Estimates for ideal, clean interfaces

According to ML-estimated r2SCAN+rVV10, Ca$_{3}$BiN(110)/BaSe(100) has an ideal work of separation (W$_{sep}$) of 0.54 J/m². At the ML-estimated r2SCAN+rVV10 level, CoB(001)/CaSO$_{4}$(001) (remark: this method failed a lab check: work of separation) shows an ideal work of separation (W$_{sep}$) of 0.55 J/m². According to ML-estimated r2SCAN+rVV10, HfSi(110)/Pt$_{2}$Ge(10$\bar{1}$0) has an ideal work of separation (W$_{sep}$) of 3.59 J/m². At the ML-estimated r2SCAN+rVV10 level, Ho(10$\bar{1}$0)/PbI$_{2}$(0001) (remark: this method failed a lab check: work of separation) shows an ideal work of separation (W$_{sep}$) of 1.21 J/m².